# Estimates from a network trained on simulations for materials that may not exist

compound, functional, remark, EWF [eV]
Tc₃Nb/a-HfO₂ gate stack, ML-r²SCAN, a learned potential made the glass; this method failed a lab check, 3.97